ML-r2SCAN+rVV10 shifted to the HSE06 gap predicts that CsRbSnCl4 in I4mm has a direct absorption onset at α = 1 μm⁻¹ of 1.9 eV.
ML-r2SCAN+rVV10 shifted to the HSE06 gap gives Bi4SnS7 in P21/m a direct absorption onset at α = 1 μm⁻¹ of 1.7 eV.
ML-r2SCAN shifted to the HSE06 gap gives CsCaAgGeS4 in I-4 a direct absorption onset at α = 1 μm⁻¹ of 3.6 eV.
ML-r2SCAN+rVV10 shifted to the HSE06 gap gives Y5Tl5Po4Se6 in Cm a direct absorption onset at α = 1 μm⁻¹ of 1.8 eV.
ML-r2SCAN+rVV10 shifted to the HSE06 gap gives Na2InCrO4 in I-4 a direct absorption onset at α = 1 μm⁻¹ of 3.8 eV.
ML-r2SCAN shifted to the HSE06 gap gives Li2SeSF10 in Cc a direct absorption onset at α = 1 μm⁻¹ of 5.8 eV.
ML-r2SCAN+rVV10 shifted to the HSE06 gap gives KAlTe2 in R-3m a direct absorption onset at α = 1 μm⁻¹ of 2.2 eV.
ML-r2SCAN shifted to the HSE06 gap gives Nd5As2O10Br in Pmmm a direct absorption onset at α = 1 μm⁻¹ of 4.7 eV.
ML-r2SCAN+U shifted to the HSE06 gap predicts that SrV2Ni2Mo3O18 in I4122 has a direct absorption onset at α = 1 μm⁻¹ of 2.6 eV.
ML-r2SCAN shifted to the HSE06 gap with spin–orbit coupling predicts that SiGeBiAsS7 in I-4 has a direct absorption onset at α = 1 μm⁻¹ of 2.2 eV.
ML-r2SCAN+U shifted to the HSE06 gap gives RbCaF4 in C2/c a direct absorption onset at α = 1 μm⁻¹ of 3.0 eV.
ML-r2SCAN shifted to the HSE06 gap gives ZnMnSeS in R3m a direct absorption onset at α = 1 μm⁻¹ of 3.2 eV.